# A fitted model's guesses for known or invented materials

magnesium telluride (space group P63/mmc), I on the Te site by ML-r²SCAN+rVV10 with HSE06 band edges (remark: further charges may be stable) → transition level above valence band (+1/0) 1.52 eV